Machine-learning estimates, not calculations

CuPd(110) bonded to Ti-terminated 211 MAX-structured Ti₂SC(0001) by estimated r2SCAN+rVV10 (remark: this method has passed no lab check, and failed one on pairs that react) => work of separation 4.6 J/m²
Cmcm YSi(111) on Pnma BeAl2O4(100) by estimated r2SCAN+rVV10 (remark: this method failed a lab check: work of separation) => work of separation 1.7 J/m²
R3m BaTiO3(11-20) on Fddd Sc2Te3(001) by estimated r2SCAN+rVV10 => work of separation 1.2 J/m²
Pm-3m Ti3InN(111) on Pm-3m ThRh3(111) by estimated r2SCAN+rVV10 => work of separation 4.5 J/m²
BaBiO₃(101̄) with a CsBr(110) overlayer by estimated r2SCAN+rVV10 => work of separation 0.6 J/m²
Fm-3m NaCl(110) on I4mm BaSrTi2O6(100) [perovskite (110)] by estimated r2SCAN+rVV10 => work of separation 0.6 J/m²
Ir(111) with a V₅Si₃(100) overlayer by estimated r2SCAN+rVV10 => work of separation 5.6 J/m²
RbDyO₂(101̄1) with a Nd₂O₂S(0001) overlayer by estimated r2SCAN+rVV10 => work of separation 0.7 J/m²
SrO₂(001) with a Co₂FeAl(100) overlayer by estimated r2SCAN+rVV10 (remark: this method failed a lab check: work of separation) => work of separation 3.3 J/m²
Cu(110) with a Sr(0001) overlayer by estimated r2SCAN+rVV10 => work of separation 2.2 J/m²
NaRhO₂(101̄4) with an AlTi₄N₃(0001) overlayer by estimated r2SCAN+rVV10 (remark: this method failed a lab check: work of separation) => work of separation 4.1 J/m²
NiO(100) with a MnPt(101) overlayer by estimated r2SCAN+rVV10 (remark: this method failed a lab check: work of separation) => work of separation 1.6 J/m²
MgTa₂O₆(100) with an AuSn₄(010) overlayer by estimated r2SCAN+rVV10 (remark: this method failed a lab check: work of separation) => work of separation 0.4 J/m²
Fm-3m Au(100) on P63/mmc Pt2B(10-10) by estimated r2SCAN+rVV10 => work of separation 2.6 J/m²
P63mc ZnS(0001)A on P63/m Si3N4(0001) by estimated r2SCAN+rVV10 => work of separation 1.3 J/m²
Fm-3m Pb(110) on P-3m1 PtTe2(0001) by estimated r2SCAN+rVV10 => work of separation 0.6 J/m²
YP(100) with a Ti(101̄1) overlayer by estimated r2SCAN+rVV10 => work of separation 2.5 J/m²
Sn(100) bonded to anti-CdI2-structured Ta₂C(0001) by estimated r2SCAN+rVV10 (remark: this method has passed no lab check, and failed one on pairs that react) => work of separation 3.2 J/m²
P63/mmc Dy(10-10) on Cmcm CaTi2O4(021) by estimated r2SCAN+rVV10 => work of separation 3.1 J/m²
Pd(110) with a LaCd(110) overlayer by estimated r2SCAN+rVV10 => work of separation 4.3 J/m²
Sr₃As₄(110) with a Cu₂ZnGeSe₄(101) overlayer by estimated r2SCAN+rVV10 => work of separation 1 J/m²
WC(101̄0) with an Y₂C₃(100) overlayer by estimated r2SCAN+rVV10 => work of separation 3 J/m²
Ce(001) bonded to K-terminated cubic perovskite-structured KMgF₃(001) by estimated r2SCAN+rVV10 (remark: this method failed a lab check: a work of adhesion's change between two substrates) => work of separation 0.5 J/m²
K₂PtS₂(011) with a FeNi₃(110) overlayer by estimated r2SCAN+rVV10 (remark: this method failed a lab check: work of separation) => work of separation 1.3 J/m²